Machine-learning estimates, not calculations

1. polar orthorhombic HfO2 [No. 29], interstitial Li complexed with a F-for-O substitution: ML-predicted DFT-HSE06 (remark: shallow levels aren't counted) transition level above valence band (0/-2) 5.42 eV